These calculated values have been blurred a little, so none is exact.

Property: (-1/-2) level relative to the valence band maximum; system: Nb$_\text{Hf}$-Si$_\text{Hf}$ in monoclinic hafnium dioxide (P2$_1$/c, No. 14); approximate DFT-r2SCAN value: about 4.2 eV.
We consider Be$_\text{B}$-V$_\text{B}$ in cubic boron monoarsenide (F$\bar{4}$3m, No. 216), for which the approximate DFT-HSE06 (0/-1) level's depth below the conduction band minimum is about 1.31 eV.
In approximate DFT-r2SCAN, the binding energy of the complex ((Mg$_\text{Ti}$-H$_\text{i}$)$^{+1}$ from Mg$_\text{Ti}^{0}$ + H$_\text{i}^{+1}$, isolated defects minus complex) associated with Mg$_\text{Ti}$-H$_\text{i}$ in tetragonal strontium titanium oxide (I4/mcm, No. 140) (remark: sensitive to the host's soft mode; the perfect host can distort, which the reference lacks; the host may rearrange around Mg_Ti–H_i(+1); the host may rearrange around Mg_Ti(0)) is -0.02 eV.
In approximate r²SCAN+rVV10, the work of interfacial separation associated with Sb2Se3(100) covered by Cs2PtCl6(110) is about 0.1 J/m².
We consider migration of the Ti$_\text{Be}$–V$_\text{Be}$ pair in wurtzite beryllia (P6$_3$mc, No. 186, q=0), for which the approximate DFT-HSE06 highest transition-state energy among solute hops is about 0.5 eV.
Within approximate DFT-HSE06, the binding energy of the complex (neutral defects, isolated defects minus complex) for Hf$_\text{Zr}$-Hf$_\text{Zr}$ in baddeleyite (zirconium oxide) comes to about -0.25 eV.
With approximate DFT-HSE06, the segregation energy from bulk Si$_{0.75}$Ge$_{0.25}$ for carbon occupying germanium or silicon sites at the interface of silicon grown on (001)-oriented Si$_{0.75}$Ge$_{0.25}$ (incorporated dose: 1.66x10^14 at/cm2) (remark: the alloy is an ordered stand-in) is about -0.1 eV.
When migration of the W$_\text{Ge}$–V$_\text{Ge}$ pair in rutile germanium oxide (P4$_2$/mnm, No. 136, q=-2) is treated with approximate DFT-r2SCAN, the highest transition-state energy among solute hops is about 4.1 eV.
